Neural-network predictions for real and hypothetical materials (not first-principles results):

Crystal  Space group  Functional  Bulk-to-shear modulus ratio
BaLaZn$_{10}$  Pmmm, no. 47  ML-r2SCAN meta-GGA  1.95
Rh$_{8}$RuTe$_{8}$  Fm$\bar{3}$m, no. 225  ML-r2SCAN meta-GGA  2.28
Y$_{5}$Cu$_{2}$Au  I4/mcm, no. 140  ML-r2SCAN meta-GGA  4.81
Ni3ScMo2  P-6m2  ML-r2SCAN meta-GGA  2.85